# Neural-network predictions

## Mo2CoSr5O11 in P2_1
ML-r2SCAN+U and HSE06 results
high-frequency relative permittivity: 4.6

## GaMgKF6 in P-31c
ML-HSE06 results
high-frequency relative permittivity: 1.9